{"formula": "P42/n Nb3Si(100) on Fm-3m SnTe(100)", "xc": "ML-r2SCAN+rVV10 with HSE06 band edges", "remark": "this method failed a lab check", "n-type Schottky barrier height [eV]": 0.40}